Values estimated by a neural network for materials that may not exist (not simulated directly)

the β-In0.5Al1.5O3/β-Al0.5In0.25Ga1.25O3 heterojunction (substrate: β-Ga2O3(001)) was studied in an ML model of a dielectric-dependent hybrid+SOC (remark: this method failed a lab check), where its CBO (β-Al0.5In0.25Ga1.25O3 relative to β-Al1.5In0.5O3) equals -0.59 eV.
Within an ML model of a dielectric-dependent hybrid+SOC, β-AlIn0.25Ga0.75O3/β-Al0.25In0.25Ga1.5O3 on β-Al0.75Ga1.25O3(−201) (remark: this method failed a lab check) is found to have a CBO (β-Al0.25In0.25Ga1.5O3 relative to β-AlIn0.25Ga0.75O3) of -0.53 eV.
Within an ML model of a dielectric-dependent hybrid+SOC, the β-Al0.75In0.5Ga0.75O3/β-Ga0.5Al1.5O3 heterojunction (substrate: β-Al0.25Ga1.75O3(010)) (remark: this method failed a lab check) is found to have a CBO (β-Al1.5Ga0.5O3 relative to β-Al0.75In0.5Ga0.75O3) of 1.59 eV.
Within an ML model of a dielectric-dependent hybrid+SOC, the LaInO3/YLuO3 heterojunction (substrate: Ba0.5Pb0.5TiO3(001)) (remark: this method failed a lab check) is found to have a CBO (YLuO3 relative to LaInO3) of 1.72 eV.
Within an ML model of a dielectric-dependent hybrid+SOC, the β-Ga0.75Al1.25O3/β-Al0.75In0.5Ga0.75O3 heterojunction (substrate: β-AlIn0.25Ga0.75O3(−201)) (remark: this method failed a lab check) is found to have a CBO (β-Al0.75In0.5Ga0.75O3 relative to β-Al1.25Ga0.75O3) of -0.86 eV.
the β-Ga2S3/β-Ga1.25Al0.75O3 heterojunction (substrate: β-Ga2O3(001)) was studied in an ML model of a dielectric-dependent hybrid+SOC (remark: this method failed a lab check), where its CBO (β-Al0.75Ga1.25O3 relative to β-Ga2S3) equals 0.68 eV.
Within an ML model of a dielectric-dependent hybrid+SOC, β-Al1.25In0.5Ga0.25O3/β-Al1.5In0.5O3 on β-Al0.75Ga1.25O3(010) (remark: this method failed a lab check) is found to have a CBO (β-Al1.5In0.5O3 relative to β-Al1.25In0.5Ga0.25O3) of 0.45 eV.
Y0.5Bi0.5LuO3/KTa0.75Nb0.25O3 on Ca0.5Pb0.5HfO3(001) was studied in an ML model of a dielectric-dependent hybrid+SOC (remark: this method failed a lab check), where its CBO (KTa0.75Nb0.25O3 relative to Y0.5Bi0.5LuO3) equals -1.76 eV.
Within an ML model of a dielectric-dependent hybrid+SOC, PbZr0.25Ge0.75O3/PbTiO3 on SrTiO3(001) (remark: this method failed a lab check) is found to have a CBO (PbTiO3 relative to PbZr0.25Ge0.75O3) of -0.43 eV.
Within an ML model of a dielectric-dependent hybrid+SOC, the β-Ga1.5Al0.5O3/β-AlGa0.5In0.5O3 heterojunction (substrate: β-Al0.75In0.25GaO3(010)) (remark: this method failed a lab check) is found to have a CBO (β-AlIn0.5Ga0.5O3 relative to β-Al0.5Ga1.5O3) of -0.45 eV.
the β-Ga1.5Al0.5O3/β-In0.5Al0.5GaO3 heterojunction (substrate: β-Al1.25In0.5Ga0.25O3(−201)) was studied in an ML model of a dielectric-dependent hybrid+SOC (remark: this method failed a lab check), where its CBO (β-Al0.5In0.5GaO3 relative to β-Al0.5Ga1.5O3) equals -0.16 eV.
the β-Al1.25In0.25Ga0.5O3/β-In0.5Al1.5O3 heterojunction (substrate: β-Ga2O3(010)) was studied in an ML model of a dielectric-dependent hybrid+SOC (remark: this method failed a lab check), where its CBO (β-Al1.5In0.5O3 relative to β-Al1.25In0.25Ga0.5O3) equals 0.06 eV.
the β-Al1.5In0.25Ga0.25O3/β-Al0.75In0.5Ga0.75O3 heterojunction (substrate: β-Ga2O3(001)) was studied in an ML model of a dielectric-dependent hybrid+SOC (remark: this method failed a lab check), where its CBO (β-Al0.75In0.5Ga0.75O3 relative to β-Al1.5In0.25Ga0.25O3) equals -0.81 eV.
Within an ML model of a dielectric-dependent hybrid+SOC, the Sr0.5Pb0.5Zr0.75Ti0.25O3/K0.5Ag0.5Nb0.75Sb0.25O3 heterojunction (substrate: NdScO3(001)) (remark: this method failed a lab check) is found to have a CBO (K0.5Ag0.5Nb0.75Sb0.25O3 relative to Sr0.5Pb0.5Zr0.75Ti0.25O3) of -1.37 eV.
the β-Ga2O3/β-Ga1.75Al0.25O3 heterojunction (substrate: β-Al1.25In0.25Ga0.5O3(010)) was studied in an ML model of a dielectric-dependent hybrid+SOC (remark: this method failed a lab check), where its CBO (β-Al0.25Ga1.75O3 relative to β-Ga2O3) equals 0.25 eV.
Within an ML model of a dielectric-dependent hybrid+SOC, CaSnO3/Ba0.5Pb0.5HfO3 on Ba0.5Pb0.5TiO3(001) (remark: this method failed a lab check) is found to have a CBO (Ba0.5Pb0.5HfO3 relative to CaSnO3) of 0.27 eV.